Calculated results with some random noise added

Compound, Symmetry, System, Method, Result
polar orthorhombic hafnium dioxide, Pca21, Sc dopant on a Hf site next to a Sr dopant on a Hf site, approximate HSE06 hybrid DFT, pair binding energy (positive if bound) for Sc_Hf^0 + Sr_Hf^0 -> (Sc_Hf–Sr_Hf)^0 0.67 eV
corundum (aluminium oxide), -, Ca dopant on an Al site next to a H interstitial defect, approximate HSE06 hybrid DFT, pair binding energy (positive if bound) for Fermi level in the middle of the gap 1.26 eV